Surrogate-model predictions

- polar orthorhombic HfO2 (space group Pca21), titanium replacing hafnium adjacent to bromine replacing oxygen (Ti_{Hf}–Br_{O}): ML-predicted HSE06 hybrid DFT (remark: shallow levels aren't counted) charge-state transition level (0/1-) under the CBM 1.18 eV
- β-Ga2O3 (space group C2/m), magnesium replacing gallium adjacent to boron replacing gallium (Mg_{Ga}–B_{Ga}): ML-HSE06 hybrid DFT (remark: shallow levels aren't counted) charge-state transition level (0/1-) under the CBM 3.02 eV